At the ML-HSE06 with spin–orbit coupling level, the interface of Ga0.8125In0.1875P with Ga0.8125Al0.1875As, (110) orientation, at the in-plane lattice constant of Si0.75Ge0.25 (remark: this method failed a lab check) shows a valence band offset ΔEv (positive if lower in the second layer) of -0.49 eV.

At the ML-HSE06 level, the (100) face of CuGa2O4 (copper(II) gallate) in Imma (from the bulk band edges) shows an ionization energy of 7.64 eV.

According to ML-r2SCAN, TiNb2Ga4 in R-3m has a plasma frequency of 2.52 eV.

According to ML-r2SCAN, KPd2F5 in C2/m (remark: without LO-TO splitting) has a highest-frequency Γ mode without LO–TO splitting of 532 cm^-1.

At the ML-r2SCAN level, amorphous Ge47Te32Se21 (at.%) (remark: a learned potential made the glass) shows a static dielectric constant of 26.9.

At the ML-r²SCAN+rVV10 level, a palladium sulfide (110)/copper indium diselenide (110) junction (remark: this method failed a lab check) shows an ideal work of separation of 0.76 J m⁻².

At the ML-r²SCAN+rVV10 level, a dilute P solute in As in Cmce shows an enthalpy of dissolution of the solute from its elemental form of 0.17 eV.

According to ML-r²SCAN+rVV10, Nb3MnP4 in Pmm2 has a formation energy per atom of -0.92 eV/atom.

At the ML-r2SCAN level, dilute-limit Ge incorporation in Rh (rhodium) in Fm-3m shows an enthalpy of dissolution of the solute from its elemental form of -0.80 eV.

At the ML-r2SCAN level, La2Ba29Si4 in P321 shows a modulus of elasticity in shear of 6.4 GPa.

At the ML-r2SCAN level, Li3Al2GaSi3O12 in Imma shows a modulus of elasticity in shear of 103 GPa.

According to ML-r2SCAN, indium phosphide (110) with a LaPb3 overlayer has an interfacial energy of 0.01 J m⁻².